# Surrogate-model predictions (not simulated directly)

Calculations on amorphous Se<sub>0.41</sub>Te<sub>0.27</sub>Ga<sub>0.25</sub>As<sub>0.07</sub> with ML-r2SCAN with HSE06's shift (remark: a learned potential made the glass; this method failed a lab check) yield an estimated Tauc gap of 1.0 eV. With ML-DFT (r2SCAN), we obtain for Pd2IrCu2Au2 in C2/m a shear modulus of 50 GPa. With ML-r2SCAN+rVV10, we obtain for a neutral Cd-site vacancy in MgCdTe<sub>2</sub> in Pmc2<sub>1</sub>, orthorhombic (in the cadmium-rich limit) a formation energy of 3.2 eV. Calculations on Sr<sub>4</sub>Al<sub>4</sub>Ge<sub>2</sub>Ir<sub>2</sub>O<sub>19</sub> in Pmn2<sub>1</sub>, orthorhombic with ML-DFT (r2SCAN) yield a bulk modulus of 109 GPa. With ML-DFT (r2SCAN), we obtain for TiB2 on Si(110), with segregated B an interface energy of 1.7 J/m². Calculations on an Ag(110) contact to ML Bi<sub>2</sub>Se<sub>3</sub> with ML-r2SCAN+rVV10 with HSE06 band edges (remark: this method failed a lab check) yield an electron barrier of -0.9 eV. Calculations on AgH<sub>3</sub>F<sub>4</sub> in R-3c, rhombohedral with ML-DFT (r2SCAN) yield a static dielectric constant of 6.5. Calculations on a neutral Ir-site vacancy in GeIr<sub>2</sub>O<sub>7</sub> in C222<sub>1</sub>, orthorhombic (in the iridium-rich limit) with ML-DFT (r2SCAN) yield a formation energy of 5.3 eV.